Estimates for ideal, clean interfaces

{"compound": "Pm-3m ScAl3(100) on Pm-3m TmTl(110)", "method": "ML-estimated r2SCAN+rVV10", "work per unit area to separate the interface into two free surfaces [J m⁻²]": 2}
{"compound": "film of NdZn(110) on barium selenide (100)", "method": "ML-estimated r2SCAN+rVV10", "remark": "this method failed a lab check: work of separation", "work per unit area to separate the interface into two free surfaces [J m⁻²]": 0.8}
{"compound": "film of magnesium(0001) on indium antimonide (111)B", "method": "ML-estimated r2SCAN+rVV10", "remark": "this method failed a lab check: work of separation", "work per unit area to separate the interface into two free surfaces [J m⁻²]": 1}
{"compound": "film of zirconium monotelluride (11-20) on calcium orthogermanate (100)", "method": "ML-estimated r2SCAN+rVV10", "remark": "this method failed a lab check: work of separation", "work per unit area to separate the interface into two free surfaces [J m⁻²]": 0.9}
{"compound": "Fm-3m ThSe(100) on Fm-3m CrN(100)", "method": "ML-estimated r2SCAN+rVV10", "remark": "this method failed a lab check: work of separation", "work per unit area to separate the interface into two free surfaces [J m⁻²]": 1.2}
{"compound": "film of hafnium digermanide (001) on dysprosium dihydride (111)", "method": "ML-estimated r2SCAN+rVV10", "work per unit area to separate the interface into two free surfaces [J m⁻²]": 1.7}
{"compound": "film of dihafnium sulfide (0001) on tungsten diselenide (0001)", "method": "ML-estimated r2SCAN+rVV10", "remark": "this method failed a lab check: work of separation", "work per unit area to separate the interface into two free surfaces [J m⁻²]": 2}
{"compound": "Pb(001) on Mo2N(001) (anti-anatase structure)", "method": "ML-estimated r2SCAN+rVV10", "remark": "this method has passed no lab check, and failed one on pairs that react", "reversible work per unit area to separate the interface into two free surfaces [J m⁻²]": 1.7}
{"compound": "CuAu(101) on titanium carbide (110)", "method": "ML-estimated r2SCAN+rVV10", "remark": "this method has passed no lab check, and failed one on pairs that react", "reversible work per unit area to separate the interface into two free surfaces [J m⁻²]": 3.1}
{"compound": "film of Ti2AlN(0001) on Pt3Ge(101)", "method": "ML-estimated r2SCAN+rVV10", "work per unit area to separate the interface into two free surfaces [J m⁻²]": 5.1}
{"compound": "Fddd TiGe2(111) on P63/mmc CaIn2P2(10-12)", "method": "ML-estimated r2SCAN+rVV10", "remark": "this method failed a lab check: work of separation", "work per unit area to separate the interface into two free surfaces [J m⁻²]": 1.3}
{"compound": "titanium aluminide (101) on Sc-terminated scandium diboride (11−21)", "method": "ML-estimated r2SCAN+rVV10", "remark": "this method has passed no lab check, and failed one on pairs that react", "reversible work per unit area to separate the interface into two free surfaces [J m⁻²]": 2.2}
{"compound": "film of iron disulfide (100) on Ga2AsP(001) [zincblende (100)]", "method": "ML-estimated r2SCAN+rVV10", "work per unit area to separate the interface into two free surfaces [J m⁻²]": 1.3}
{"compound": "antimony(0001) on tellurium dioxide (101)", "method": "ML-estimated r2SCAN+rVV10", "remark": "this method failed a lab check: a work of adhesion's change between two substrates", "reversible work per unit area to separate the interface into two free surfaces [J m⁻²]": 0.2}
{"compound": "film of TiPtGe(100) on orthorhombic barium titanate (100)", "method": "ML-estimated r2SCAN+rVV10", "work per unit area to separate the interface into two free surfaces [J m⁻²]": 1.5}